According to ML-r2SCAN+rVV10, the ML MoSe2/1T-TaSe2 interface has a work of separation without relaxation of 0.30 J/m².

At the ML-r2SCAN+rVV10 level, monolayer MoTe2 on 1T-TaSe2 shows a work of separation without relaxation of 0.33 J/m².

At the ML-r2SCAN+rVV10 level, monolayer Bi2Se3 on TaC(100) shows a work of separation without relaxation of 0.73 J/m².

At the ML-r2SCAN+rVV10 level, monolayer Bi2Se3 on Sb(01-12) shows a work of separation without relaxation of 0.34 J/m².

At the ML-r2SCAN+rVV10 level, the ML PtS2/Ti3C2Cl2 interface shows a work of separation without relaxation of 0.23 J/m².

According to ML-r2SCAN+rVV10, monolayer GaS on graphite has a work of separation without relaxation of 0.28 J/m².

According to ML-r2SCAN+rVV10, the ML Sb2Te3/Ti3C2Cl2 interface has a work of separation without relaxation of 0.22 J/m².

According to ML-r2SCAN+rVV10, the ML ZrSe3/Bi(01-12) interface has a work of separation without relaxation of 0.52 J/m².

According to ML-r2SCAN+rVV10, the ML SnS/Rh(111) interface has a work of separation without relaxation of 2.05 J/m².

At the ML-r2SCAN+rVV10 level, the ML arsenene/Pd(110) interface shows a work of separation without relaxation of 2.64 J/m².

According to ML-r2SCAN+rVV10, the ML WSSe (S side down)/Cu3Au(111) interface has a work of separation without relaxation of 0.72 J/m².

According to ML-r2SCAN+rVV10, the ML MoSSe (Se side down)/Ir(111) interface has a work of separation without relaxation of 1.17 J/m².

According to ML-r2SCAN+rVV10, the ML WSe2/In(101) interface has a work of separation without relaxation of 0.39 J/m².

According to ML-r2SCAN+rVV10, the ML GaSe/Sb(01-12) interface has a work of separation without relaxation of 0.29 J/m².

According to ML-r2SCAN+rVV10, the ML MoSi2N4/Ir(111) interface has a work of separation without relaxation of 0.50 J/m².

According to ML-r2SCAN+rVV10, monolayer SnS2 on Cd(10-10) has a work of separation without relaxation of 0.50 J/m².

According to ML-r2SCAN+rVV10, monolayer PtSe2 on Ru(11-20) has a work of separation without relaxation of 3.88 J/m².

At the ML-r2SCAN+rVV10 level, the ML PtS2/NiTe2 interface shows a work of separation without relaxation of 0.30 J/m².

According to ML-r2SCAN+rVV10, the ML MoSi2N4/NiSi2(110) interface has a work of separation without relaxation of 0.34 J/m².

At the ML-r2SCAN+rVV10 level, the ML MoSi2N4/Pb(111) interface shows a work of separation without relaxation of 0.32 J/m².

At the ML-r2SCAN+rVV10 level, the ML WSSe (Se side down)/Cu(110) interface shows a work of separation without relaxation of 0.87 J/m².

According to ML-r2SCAN+rVV10, the ML ZrNCl/Cd(0001) interface has a work of separation without relaxation of 0.36 J/m².

At the ML-r2SCAN+rVV10 level, monolayer PdSe2 on Sc(0001) shows a work of separation without relaxation of 6.06 J/m².

According to ML-r2SCAN+rVV10, the ML MoSi2N4/RuO2(110) interface has a work of separation without relaxation of 0.39 J/m².

At the ML-r2SCAN+rVV10 level, the ML MoSe2/Ni(100) interface shows a work of separation without relaxation of 1.44 J/m².

At the ML-r2SCAN+rVV10 level, the ML WSSe (S side down)/Rh(111) interface shows a work of separation without relaxation of 1.43 J/m².

According to ML-r2SCAN+rVV10, monolayer BiOCl on VN(100) has a work of separation without relaxation of 0.42 J/m².

At the ML-r2SCAN+rVV10 level, the ML ZrSe3/Pd(111) interface shows a work of separation without relaxation of 1.84 J/m².

At the ML-r2SCAN+rVV10 level, monolayer phosphorene on RhTe2 shows a work of separation without relaxation of 0.34 J/m².

At the ML-r2SCAN+rVV10 level, the ML ZrSe2/Tl(0001) interface shows a work of separation without relaxation of 0.62 J/m².

According to ML-r2SCAN+rVV10, the ML GaTe/AuAl2(111) interface has a work of separation without relaxation of 0.44 J/m².

At the ML-r2SCAN+rVV10 level, the ML GeSe/NbC(100) interface shows a work of separation without relaxation of 0.84 J/m².